Values estimated by a neural network for known or invented materials:

- Ba4HoSb5 in No. 139: ML-r2SCAN+rVV10 G 18.2 GPa
- Ce3Au3Nb8 in Immm: ML-r2SCAN G 33.0 GPa
- Tl7Ru8O28 in R-3m: ML-r2SCAN G 85 GPa
- C9H9BrO3S in No. 2: ML-r2SCAN+rVV10 G 5.4 GPa
- TbNbLa in No. 58: ML-r2SCAN G 21.6 GPa
- TaPd2Ru in Cmcm: ML-r2SCAN G 102 GPa
- Nd2Co5B2 in No. 194: ML-r2SCAN G 69 GPa
- TaNbGe2 in No. 38: ML-r2SCAN G 97 GPa